| crystal | space group | case | functional | remark | result |
|---|---|---|---|---|---|
| CuRh2Pt2 | I4/mmm | neutral Cu vacancy, Cu-rich | ML-r2SCAN meta-GGA | - | energy of formation 1.23 eV |
| ScZr₂O₂ | R-3m | - | ML-r2SCAN meta-GGA | - | modulus of rigidity 83 GPa |
| HfZr₂N₂ | Immm | - | ML-r2SCAN+rVV10 | - | estimated band gap 0.00 eV |
| a-Si₀.₈₂Sc₀.₁₈Ox | - | - | ML-r2SCAN meta-GGA | a learned potential made the glass | ε(0) 5.22 |
| PtPbWSe₃O₁₂ | P2₁2₁2₁ | neutral vacancy on the Pt sublattice, Pt-rich growth conditions | ML-r2SCAN+U | - | energy of formation 2.25 eV |
| Cs₆Rb₂Zn₃Hg₉S₁₆ | C222 | - | ML-r2SCAN+rVV10 | - | effective mass of a hole (m*_h) 2.41 m₀ |
| Ca₂Mg₁₂Zn₇ | P-6 | Mg and Zn on each other's sites, charge: 0 | ML-r2SCAN meta-GGA | - | close anti-site pair energy 0.28 eV |
| interface of Si₁₋ₓGeₓ (x = 0.21875) with In₀.₈₁₂₅Al₀.₁₈₇₅As₀.₇₅P₀.₂₅ grown on In₀.₂₅Al₀.₇₅As(110) | - | - | ML-HSE06 with spin–orbit coupling | this method failed a lab check | valence band offset E_v(Si₀.₇₈₁₂₅Ge₀.₂₁₈₇₅) − E_v(In₀.₈₁₂₅Al₀.₁₈₇₅As₀.₇₅P₀.₂₅) 0.11 eV |
| a-SiO₂/a-HfO₂ (oxide layer: 75% Sc + 25% Mg) | - | - | ML-r2SCAN meta-GGA | a learned potential made the glass; this method failed a lab check; the HfO2 is largely crystalline | ΔV_th -0.185 V |
| Cs3SmAg6Te2I10 | P-4m2 | - | ML-r2SCAN+rVV10 | - | effective mass of a hole (m*_h) 0.93 m₀ |
| Fm-3m CaF2(110) on I41/a BaAu2O4(100) | - | - | ML-r2SCAN+rVV10 | this method failed a lab check | work of separation W_sep 0.92 J/m2 |
| GeSi₂Se₆ | I-42d | absolute temperature 300 K | ML-r2SCAN+rVV10 | - | isotope-pure lattice thermal conductivity (LTC) 2.78 W m⁻¹ K⁻¹ |
| ZnNi₃Ga₄O₁₀ | P1 | - | ML-HSE06, on the structure from r2SCAN+U | - | ion-clamped dielectric constant 3.95 |
| V₄Cu₄W₁₆O₁₅ | P4/mmm | - | ML-r2SCAN meta-GGA | - | bulk elastic modulus 257 GPa |
| Ta4O | I4/mmm | (100) surface | ML-DFT (PBEsol) | - | electron work function 4.12 eV |
| Al₅C₃N (0001) with a K₂S₃ (010) overlayer | - | - | ML-r2SCAN+rVV10 with HSE06 band edges | - | valence band offset E_v(K₂S₃) − E_v(Al₅C₃N) -0.64 eV |